At the ML-DD-RSH-CAM with spin-orbit coupling level, Mg9Ni3Ge4O4 [Cc, monoclinic] shows an estimated energy band gap of 0.5 eV.

At the ML-HSE06 level, K2PoF6 [Immm, orthorhombic] shows an estimated energy band gap of 6.1 eV.

According to ML-HSE06, Sc7Ir2Se2 [Imm2, orthorhombic] has an estimated energy band gap of 0.0 eV.

According to ML-HSE06, Tm2NiGe2 [P4/mbm, tetragonal] (remark: 4f levels left out) has an estimated energy band gap of 0.0 eV.

At the ML-G0W0 with spin-orbit coupling level, C2H6TeI2 [C2/c] shows an estimated energy band gap of 2.7 eV.

At the ML-HSE06 level, MnZn2 [Cmmm, orthorhombic] shows an estimated energy band gap of 0.0 eV.

At the ML-HSE06+D3 level, GeAs4Se8 [C2, monoclinic] shows an estimated energy band gap of 1.3 eV.

According to ML-HSE06, SrCa3Si2 [Pmc21, orthorhombic] has an estimated energy band gap of 0.8 eV.

According to ML-HSE06, Hf3Zr3Sb2As6 [P-1, triclinic] has an estimated energy band gap of 0.0 eV.

At the ML-HSE06 level, Sc2W3N6 [Cm, monoclinic] shows an estimated energy band gap of 0.7 eV.

At the ML-HSE06 level, RhAgOPt [P-31m, trigonal] shows an estimated energy band gap of 0.0 eV.

At the ML-HSE06 level, NaLa(CN2)2 [I422, tetragonal] shows an estimated energy band gap of 4.4 eV.